Machine-learning estimates, not calculations

We ran surrogate HSE06 on a pair made of a substitutional Cd atom and a substitutional Sc atom in Si-I and found that its binding energy (positive if they attract) (Fermi level at the conduction band's bottom) is 0.18 eV.
When a pair made of Ga-site In and Fe in an interstitial position in wurtzite GaN is calculated with surrogate HSE06, the binding energy (positive if they attract) (Fermi level at mid-gap) is 0.02 eV.
We ran ML-HSE06 on Sn on Si's site next to interstitial Si in 4H-SiC (P63mc) and found that its binding energy (positive if they attract) (between neutral defects) is -0.09 eV.
We ran ML-predicted HSE06 on a pair made of La-site Re and Cl in an interstitial position in hexagonal La<sub>2</sub>O<sub>3</sub> and found that its binding energy (positive if they attract) (Re_La(-2) + Cl_i(-1) → Re_La–Cl_i(-3)) is 0.81 eV.
When Ge on Ga's site next to interstitial N in β-Ga2O3 (C2/m) is calculated with estimated HSE06, the binding energy (positive if they attract) (Ge_Ga(+1) + N_i(+2) → Ge_Ga–N_i(+3)) is -0.93 eV.
When a pair made of Al-site Ga and K in an interstitial position in sapphire (Al<sub>2</sub>O<sub>3</sub>) is calculated with ML-predicted HSE06, the binding energy (positive if they attract) (Ga_Al(-2) + K_i(+1) → Ga_Al–K_i(-1)) is 1.68 eV.
We ran ML-estimated HSE06 on C on Si's site next to Re on Si's site in α-quartz SiO2 (P3221) and found that its binding energy (positive if they attract) (Fermi level at mid-gap) is 0.74 eV.
When a pair made of Hf-site B and N in an interstitial position in monoclinic HfO<sub>2</sub> is calculated with estimated HSE06, the binding energy (positive if they attract) (between neutral defects) is 3.67 eV.
We ran estimated HSE06 on a pair made of N-site C and Ni in an interstitial position in w-AlN and found that its binding energy (positive if they attract) (Fermi level at the valence band's top) is -0.57 eV.
We ran ML-estimated HSE06 on a pair made of Ga-site Fe and Ga-site Mg in ZB GaAs and found that its binding energy (positive if they attract) (Fermi level at mid-gap) is -0.14 eV.
When a pair made of O-site As and an O vacancy defect in monoclinic ZrO<sub>2</sub> is calculated with ML-HSE06, the binding energy (positive if they attract) (between neutral defects) is 2.73 eV.
We ran ML-predicted HSE06 on a pair made of B-site Mg and B-site Ta in hexagonal BN and found that its binding energy (positive if they attract) (Mg_B(-1) + Ta_B(+1) → Mg_B–Ta_B(0)) is 1.74 eV.
We ran surrogate HSE06 on a pair made of a C self-interstitial and N in an interstitial position in C (Fd-3m) and found that its binding energy (positive if they attract) (C_i(0) + N_i(-1) → C_i–N_i(-1)) is 4.53 eV.
When As on Zr's site next to La on Hf's site in HfZrO4 (Pc) (an ordered alloy) is calculated with ML-predicted HSE06, the binding energy (positive if they attract) (Fermi level at the conduction band's bottom) is 0.02 eV.
When a pair made of Ge-site C and Mn in an interstitial position in zinc-blende Si<sub>0.5</sub>Ge<sub>0.5</sub> (alloy in an ordered configuration) is calculated with ML-estimated HSE06, the binding energy (positive if they attract) (C_Ge(0) + Mn_i(+1) → C_Ge–Mn_i(+1)) is 0.29 eV.